# Output of a DFT surrogate for materials that may not exist (not calculations)

crystal	method	remark	threshold-voltage change (ΔV$_{TH}$) [V]
a-SiO$_{2}$/a-HfO$_{2}$ heterostructure with a ternary oxide interlayer of 75 cation% Na and 25 cation% Ti	ML-DFT-r2SCAN	a learned potential made the glass; this method failed a lab check; the HfO2 is largely crystalline	-1.326
a-SiO$_{2}$/a-HfO$_{2}$ heterostructure with a ternary oxide interlayer of 75 cation% Ce and 25 cation% Ta	ML-DFT-r2SCAN	a learned potential made the glass; this method failed a lab check; the HfO2 is largely crystalline	-0.473